Surrogate-model predictions

Compound; Symmetry; Case; Functional; Migration barrier [eV]
rock-salt zirconium nitride; Fm-3m; vacancy-mediated silver diffusion on the zirconium sublattice; ML-estimated DFT (r2SCAN); 3.38